## NaHf3Mn4 (space group Pmmn)
ML-r²SCAN results
K0: 47.9 GPa

## bct In, Ru at infinite dilution
ML-r²SCAN results
solution enthalpy referenced to the pure solute element: 1.27 eV

## Ba4Bi3SbO12 (space group C2/m)
ML-HSE results
estimated band gap: 1.19 eV

## Ag(111)–cuprite-structured Cu2O(111) interface
ML-r²SCAN+rVV10 with HSE06 band edges results
Ec − EF at the interface: 0.97 eV

## WCr3 (space group Fm-3m), (110) surface
ML-r²SCAN results
specific surface energy: 3.03 J/m^2

## La3MgNbGa (space group P-3m1)
ML-r²SCAN results
E_f: -0.12 eV/atom

## a-GeSiTeSe (atomic ratio Ge:Si:Te:Se = 52:14:28:6)
an ML model of a learned potential results
ρ: 4.77 g/cm3

## Al6Zn4Te2S11 (space group P6_1)
ML-r²SCAN+rVV10 results
elastic shear modulus: 29.5 GPa

## K2CaLa2Pb2Se7 (space group C2)
ML-r²SCAN results
hole effective mass mp*: 1.06 mₑ

## AgCa6Sb (space group Fmmm)
ML-HSE results
estimated band gap: 0.00 eV

## Hf5AuSn3 (space group P6_3/mcm)
ML-r²SCAN results
elastic shear modulus: 65 GPa

## Ge/Ga0.5625Al0.4375As (substrate: GaAs(001))
ML-HSE06+SOC results
remark: this method failed a lab check
band offset VBM(Ge) − VBM(Al0.4375Ga0.5625As): 0.85 eV

## C6H11ClO2 (space group P2)
ML-r²SCAN+rVV10 results
estimated band gap: 5.36 eV

## Mg5Rh6Sn6 (space group Im-3m)
ML-GGA-PBEsol results
K0: 109 GPa

## K2Rb2SrCaN24 (space group Pca2_1)
ML-r²SCAN results
elastic shear modulus: 10.4 GPa

## a-Ge–Al–O (23.3 at.% Ge, 12 at.% Al and 64.7 at.% O)
an ML model of a learned potential results
ρ: 3.22 g/cm3

## La2Mg2Te (space group R-3m)
ML-r²SCAN results
room-temperature resistivity: 75 uOhm cm

## Ge channel with an amorphous Be2Y2O5 dielectric
ML-r²SCAN with hybrid band edges results
remark: a learned potential made the glass; this method failed a lab check
band offset CBM(Be2Y2O5) − CBM(Ge): 3.12 eV

## Ba2Co2OF9 (space group P2_1/c), at 300 K
ML-r²SCAN+U results
lattice thermal conductivity κl in the absence of isotopic disorder: 1.24 W/(m K)

## Ga0.125In0.875As/Zn0.25Cd0.3125Mg0.4375S0.75Se0.25 (substrate: InP(001))
ML-HSE06+SOC results
remark: this method failed a lab check
band offset CBM(Zn0.25Cd0.3125Mg0.4375S0.75Se0.25) − CBM(In0.875Ga0.125As): 0.81 eV

## BaHf6N8 (space group R3), Ba and Hf on each other's sites, charge: 0
ML-r²SCAN results
formation energy of a close antisite pair: 3.82 eV

## LuCuBe2 (space group P4/mmm), (001) surface
ML-r²SCAN results
work function Φ: 2.97 eV

## a-AlSiH (atomic ratio Al:Si:H = 14:82:4, density 2.435 g/cm³)
ML-r²SCAN+rVV10 results
remark: a learned potential made the glass
formation energy: 0.20 eV/atom

## Nb2Ni3Zn (space group P63/mmc), (10-11) surface
ML-r²SCAN results
work function Φ: 4.08 eV

## a-In–Sn–Ge–O (29.4 at.% In, 5 at.% Sn, 3.8 at.% Ge and 61.8 at.% O)
ML-r²SCAN+rVV10 results
remark: a learned potential made the glass
formation energy: -1.77 eV/atom

## V2P2O7 (space group C2/m), (201) surface
ML-r²SCAN+U results
specific surface energy: 1.03 J/m^2

## a-Hf–Zr–Al–O (26.5 at.% Hf, 5.7 at.% Zr, 1.3 at.% Al and 66.4 at.% O)
ML-r²SCAN+rVV10 results
remark: a learned potential made the glass
formation energy: -3.70 eV/atom

## Bi2Te3·4H2O (space group Cm)
ML-r²SCAN+U results
K0: 20.6 GPa

## Ba2Cu2Te3WO16 (space group P-1)
ML-r²SCAN results
remark: without LO-TO splitting
top zone-centre optical mode: 809 cm⁻¹

## Zr3Y/amorphous SiO2 stack
ML-r²SCAN results
remark: a learned potential made the glass
work of separation W_sep without relaxation: 3.06 J/m^2

## Zn4GaSi7 (space group P3m1)
ML-r²SCAN results
E_f: 0.10 eV/atom

## ZrMnFe6Rh3 (space group P4/mmm)
ML-r²SCAN results
estimated band gap: 0.00 eV